Compound & Space group & Functional & Result \\
\hline
Sr4ONF2 & P2/m, #10 & ML-DFT (r2SCAN) & DOS(EF) 0.19 per eV per atom \\
FeSn8Cu2 & C2/m, #12 & ML-DFT (r2SCAN) & mean imaginary dielectric constant ε₂ due to interband transitions at wavelengths of 800 to 2500 nm 69 \\